Predictions of a model fitted to DFT.

ML-r2SCAN+rVV10 with HSE06 band edges gives P4/nmm ZrSiSe(001) on Fm-3m SrS(100) (remark: this method failed a lab check) an electron barrier of 2.79 eV.
ML-r2SCAN+rVV10 with HSE06 band edges predicts that LiCl(100) (Fm-3m) covered by Ta(100) (Im-3m) (remark: this method failed a lab check) has an electron barrier of 2.61 eV.
ML-r2SCAN+rVV10 with HSE06 band edges gives Cmcm NbB(010) on C2/m MgV2O6(001) (remark: this method failed a lab check) an electron barrier of 0.53 eV.
ML-r2SCAN+rVV10 with HSE06 band edges predicts that Pnma IrGe(001) on P42/nmc HfO2(101) (remark: this method failed a lab check) has an electron barrier of 2.47 eV.
ML-r2SCAN+rVV10 with HSE06 band edges gives MgMoN2(0001) (P63/mmc) covered by ScB2(10-11) (P6/mmm) (remark: this method failed a lab check) an electron barrier of 1.45 eV.
ML-r2SCAN+rVV10 with HSE06 band edges predicts that Cu2HgSiTe4(001) (I-42m) covered by Hf5Al3N(10-11) (P63/mcm) (remark: this method failed a lab check) has an electron barrier of 0.42 eV.
ML-r2SCAN+rVV10 with HSE06 band edges predicts that InOF(100) (Fddd) covered by YSi(010) (Cmcm) (remark: this method failed a lab check) has an electron barrier of -0.54 eV.
ML-r2SCAN+rVV10 with HSE06 band edges gives VFeSb(110) (F-43m) covered by In(001) (I4/mmm) (remark: this method failed a lab check) an electron barrier of 0.62 eV.
ML-r2SCAN+rVV10 with HSE06 band edges predicts that Al5C3N(0001) (P63/mmc) covered by Au(110) (Fm-3m) (remark: this method failed a lab check) has an electron barrier of 1.09 eV.
ML-r2SCAN+rVV10 with HSE06 band edges predicts that Cu3VSe4(100) (P-43m) covered by NbN(100) (Fm-3m) (remark: this method failed a lab check) has an electron barrier of 0.37 eV.
ML-r2SCAN+rVV10 with HSE06 band edges predicts that RbMnF3(110) (Pm-3m) covered by NbN(10-11) (P-6m2) (remark: this method failed a lab check) has an electron barrier of 2.06 eV.
ML-r2SCAN+rVV10 with HSE06 band edges predicts that ZnF2(101) (P42/mnm) covered by CoPt(100) (P4/mmm) (remark: this method failed a lab check) has an electron barrier of 1.70 eV.